Machine-learning estimates, not calculations

We ran ML-predicted hybrid DFT (HSE06) on migration of the B interstitial in orthorhombic disilicon dinitride oxide (charge state +1) and found that its migration barrier is 1.68 eV.
We ran ML-estimated hybrid DFT (HSE06) on migration of the W interstitial in zinc selenide (ZnSe) (charge state +2) and found that its migration barrier is 0.94 eV.
When migration of the B interstitial in tetragonal zirconia (charge state -1) is calculated with ML-DFT (r2SCAN), the migration barrier is 1.62 eV.
When migration of the Mo interstitial in zinc telluride (ZnTe) (charge state +3) is calculated with ML-DFT (r2SCAN), the migration barrier is 1.39 eV.
We ran estimated DFT (r2SCAN) on migration of the Mo interstitial in zinc oxide (ZnO) (charge state +2) and found that its migration barrier is 1.09 eV.
When migration of the Fe interstitial in bixbyite scandium oxide (charge state +2) is calculated with surrogate DFT (r2SCAN), the migration barrier is 1.43 eV.
We ran ML-predicted DFT (r2SCAN) on migration of the Mn interstitial in bixbyite yttrium oxide (charge state +4) and found that its migration barrier is 1.52 eV.
We ran estimated DFT (r2SCAN) on migration of the Fe interstitial in α-quartz silica (charge state +3) and found that its migration barrier is 0.21 eV.
When migration of the I interstitial in tetragonal tin monoxide (charge state -1) is calculated with surrogate hybrid DFT (HSE06), the migration barrier is 0.39 eV.
When the Ti–vacancy pair moving on the B sublattice in zincblende boron arsenide (charge state 0) is calculated with ML-DFT (r2SCAN), the migration barrier is 3.87 eV.
When the Sr–vacancy pair moving on the Ge sublattice in rutile germanium dioxide (charge state -6) is calculated with surrogate DFT (r2SCAN), the migration barrier is 2.61 eV.
We ran surrogate DFT (r2SCAN) on migration of the Ar interstitial in ordered crystalline IGZO (charge state 0) and found that its migration barrier is 1.02 eV.